# ML estimates

crystal	space group	functional	interband ε2 (1.5 eV)
Ca2Zn3Sb2O2	I4/mmm	ML-r2SCAN	1.11
Y9Sc7InFe2Sn	R-3m, #166	ML-r2SCAN	22.0
Mg9InAu2	P4/mmm, #123	ML-r2SCAN	28.5
RhAg2	I4/mmm, #139	ML-r2SCAN	28.9
η-Nb4Ni2C	-	ML-r2SCAN	31.6
Ti4Ir2Zn3	C2/m	ML-r2SCAN	29.2
Ca2GaB10	Pn-3, #201	ML-r2SCAN	4.01
Sn2Bi2As2Rh6Se3S4	C2/c, #15	ML-r2SCAN	19.1
BaRh2In	R-3m, #166	ML-r2SCAN	15.8
Sc20Si7SbS8	Cmce, #64	ML-r2SCAN	15.5
B3SbPN	P21/m, #11	ML-r2SCAN+rVV10	5.99
AuCu3Zn	Imma	ML-r2SCAN	10.5